Within ML-r²SCAN+rVV10 with HSE06 band edges, CuZn(110) on YTaO4(010) (M′-fergusonite structure) is found to have an n-type barrier height of 1.19 eV.
Within ML-r²SCAN+rVV10 with HSE06 band edges, the interface between Pt3Sn (111) and SrF2 (111) is found to have an n-type barrier height of 4.11 eV.
Within ML-r²SCAN+rVV10 with HSE06 band edges, the interface between TiN (001) and CaWO4 (001) is found to have an n-type barrier height of 0.58 eV.
the interface between Mo (110) and MgAl2O4 (001) was studied in ML-r²SCAN+rVV10 with HSE06 band edges, where its n-type barrier height equals 2.84 eV.
Within ML-r²SCAN+rVV10 with HSE06 band edges, the interface between Ta (110) and NaCl (110) is found to have an n-type barrier height of 1.73 eV.
Within ML-r²SCAN+rVV10 with HSE06 band edges, the interface between La (001) and β-silicon nitride-structured Si3N4 (0001) is found to have an n-type barrier height of 3.25 eV.
Within ML-r²SCAN+rVV10 with HSE06 band edges, the interface between CuAu (101) and BaSO4 (100) is found to have an n-type barrier height of 3.63 eV.
Within ML-r²SCAN+rVV10 with HSE06 band edges, the interface between Ga (010) and BeAl2O4 (100) is found to have an n-type barrier height of 4.61 eV.
Within ML-r²SCAN+rVV10 with HSE06 band edges, the interface between W (110) and Ta2O5 (100) is found to have an n-type barrier height of 1.14 eV.
V(110) on Ta2O5(110) (B-type pentoxide structure) was studied in ML-r²SCAN+rVV10 with HSE06 band edges, where its n-type barrier height equals 0.59 eV.
Au(001) on GeO2(110) (rutile structure) was studied in ML-r²SCAN+rVV10 with HSE06 band edges, where its n-type barrier height equals 0.50 eV.
Within ML-r²SCAN+rVV10 with HSE06 band edges, the interface between Pt (001) and LiGaO2 (010) is found to have an n-type barrier height of 2.14 eV.
the interface between Cu3Au (111) and NaTaO3 (010) was studied in ML-r²SCAN+rVV10 with HSE06 band edges, where its n-type barrier height equals 0.69 eV.
Within ML-r²SCAN+rVV10 with HSE06 band edges, CuZn(110) on BeO(10−10) (wurtzite structure) is found to have an n-type barrier height of 5.27 eV.
the interface between Ta (110) and YF3 (111) was studied in ML-r²SCAN+rVV10 with HSE06 band edges, where its n-type barrier height equals 3.50 eV.
the interface between La (001) and LaPO4 (001) was studied in ML-r²SCAN+rVV10 with HSE06 band edges, where its n-type barrier height equals 1.94 eV.
Within ML-r²SCAN+rVV10 with HSE06 band edges, Ni(001) on TeO2(100) (paratellurite structure) is found to have an n-type barrier height of 2.06 eV.
Within ML-r²SCAN+rVV10 with HSE06 band edges, the interface between Ni (001) and LiTaO3 (11−20) is found to have an n-type barrier height of 1.52 eV.
Within ML-r²SCAN+rVV10 with HSE06 band edges, the interface between Al3Sc (111) and GaPO4 (01−12) is found to have an n-type barrier height of 2.03 eV.
Cu3Au(111) on BaF2(110) (fluorite structure) was studied in ML-r²SCAN+rVV10 with HSE06 band edges, where its n-type barrier height equals 4.07 eV.
Within ML-r²SCAN+rVV10 with HSE06 band edges, the interface between Rh (111) and Ta3N5 (110) is found to have an n-type barrier height of 0.74 eV.
Within ML-r²SCAN+rVV10 with HSE06 band edges, the interface between Na (110) and MgO (110) is found to have an n-type barrier height of 2.39 eV.
Within ML-r²SCAN+rVV10 with HSE06 band edges, the interface between Re (0001) and GaN (10−10) is found to have an n-type barrier height of 1.24 eV.
Within ML-r²SCAN+rVV10 with HSE06 band edges, the interface between Pd (111) and Ti-terminated CaTiO3 (010) is found to have an n-type barrier height of 1.00 eV.
the interface between Zn (0001) and Li2CO3 (001) was studied in ML-r²SCAN+rVV10 with HSE06 band edges, where its n-type barrier height equals 3.57 eV.
Within ML-r²SCAN+rVV10 with HSE06 band edges, the interface between Fe (110) and KCl (001) is found to have an n-type barrier height of 2.33 eV.
Within ML-r²SCAN+rVV10 with HSE06 band edges, the interface between Ga (010) and MgWO4 (010) is found to have an n-type barrier height of 0.85 eV.
Ru(0001) on TiO2(110) (rutile structure) was studied in ML-r²SCAN+rVV10 with HSE06 band edges, where its n-type barrier height equals 0.52 eV.
the interface between Sb (0001) and KBr (001) was studied in ML-r²SCAN+rVV10 with HSE06 band edges, where its n-type barrier height equals 3.12 eV.
Within ML-r²SCAN+rVV10 with HSE06 band edges, the interface between Mg (0001) and Li3PO4 (010) is found to have an n-type barrier height of 3.45 eV.
the interface between W (110) and NaCl (110) was studied in ML-r²SCAN+rVV10 with HSE06 band edges, where its n-type barrier height equals 2.11 eV.
the interface between Sc (0001) and LiF (110) was studied in ML-r²SCAN+rVV10 with HSE06 band edges, where its n-type barrier height equals 4.10 eV.